Values estimated by a neural network:

- Pm3̄m TiRu(111)/F4̄3m GaP(110): ML-r2SCAN+rVV10 (remark: this method failed a lab check) work of separation W_sep 3.23 J m⁻²
- Pm-3n V3Sn(100) on Fm-3m Al(100), fit 4: ML-r2SCAN+rVV10 (remark: this method failed a lab check) work of separation W_sep 3.20 J m⁻²
- Cmce Ba5Sb4(001) on I4/mmm SrO2(001): ML-r2SCAN+rVV10 (remark: this method failed a lab check) work of separation W_sep 0.97 J m⁻²
- P6/mmm AlB₂(101̄2)/P4₂/mnm TiO₂(100): ML-r2SCAN+rVV10 (remark: this method failed a lab check) work of separation W_sep 1.57 J m⁻²
- Pm3̄n Cr₃Si(111)/Fd3̄m La₂Zr₂O₇(110): ML-r2SCAN+rVV10 (remark: this method failed a lab check) work of separation W_sep 1.59 J m⁻²
- Fd-3m ZnFe2O4(100) on Fd-3m ZnAl2O4(100): ML-r2SCAN+rVV10 (remark: this method failed a lab check) work of separation W_sep 5.45 J m⁻²
- Pnma LaFeO₃(110)/P3̄m1 Er₂O₂Se(0001): ML-r2SCAN+rVV10 (remark: this method failed a lab check) work of separation W_sep 1.38 J m⁻²
- Pm3̄m ErMg(100)/R3c Ag₃AsS₃(112̄0): ML-r2SCAN+rVV10 (remark: this method failed a lab check) work of separation W_sep 3.93 J m⁻²
- P4/nmm LaOF(001)/Fm3̄m CaF₂(111): ML-r2SCAN+rVV10 (remark: this method failed a lab check) work of separation W_sep 1.28 J m⁻²
- P6̄m2 MoP(0001)/P2₁/c TaON(100): ML-r2SCAN+rVV10 (remark: this method failed a lab check) work of separation W_sep 2.90 J m⁻²
- I41/a CaWO4(101) on Fd-3m Sn(100): ML-r2SCAN+rVV10 (remark: this method failed a lab check) work of separation W_sep 0.48 J m⁻²
- R-3m RbHoS2(10-14) on P63/mmc Lu(0001): ML-r2SCAN+rVV10 (remark: this method failed a lab check) work of separation W_sep 1.31 J m⁻²
- P6₃mc CdSe(101̄0)/4H SiC(101̄0): ML-r2SCAN+rVV10 (remark: this method failed a lab check) work of separation W_sep 1.54 J m⁻²
- Pnma SrH₂(011)/I4₁/amd ScVO₄(100): ML-r2SCAN+rVV10 (remark: this method failed a lab check) work of separation W_sep 1.09 J m⁻²
- R3̄m NaYS₂(0001)/F4̄3m BP(111)B: ML-r2SCAN+rVV10 (remark: this method failed a lab check) work of separation W_sep 0.49 J m⁻²
- I4/mcm Ir₃Si(101)/P6₃cm YInO₃(112̄0): ML-r2SCAN+rVV10 (remark: this method failed a lab check) work of separation W_sep 1.80 J m⁻²
- P3̄m1 PtS₂(0001)/C2/m Ga₂O₃(100): ML-r2SCAN+rVV10 (remark: this method failed a lab check) work of separation W_sep 0.42 J m⁻²
- Pnma GdScO3(100) on Pnnm FeP2(101): ML-r2SCAN+rVV10 (remark: this method failed a lab check) work of separation W_sep 1.68 J m⁻²
- Pbcn W2C(101) on R-3m Sb2Te3(0001): ML-r2SCAN+rVV10 (remark: this method failed a lab check) work of separation W_sep 2.19 J m⁻²
- Fm3̄m ThO₂(111)/I4̄2d CuAlSe₂(101): ML-r2SCAN+rVV10 (remark: this method failed a lab check) work of separation W_sep 0.87 J m⁻²
- Pnma PtSi(011)/P6₃mc MgTe(101̄0): ML-r2SCAN+rVV10 (remark: this method failed a lab check) work of separation W_sep 0.90 J m⁻²
- Fm-3m NaF(100) on Pbca PdS2(001): ML-r2SCAN+rVV10 (remark: this method failed a lab check) work of separation W_sep 0.30 J m⁻²
- Im-3m K(100) on Ia-3 Gd2O3(110): ML-r2SCAN+rVV10 (remark: this method failed a lab check) work of separation W_sep 0.52 J m⁻²
- P63/mcm Mn5Ge3(0001) on R-3m Bi(0001): ML-r2SCAN+rVV10 (remark: this method failed a lab check) work of separation W_sep 1.21 J m⁻²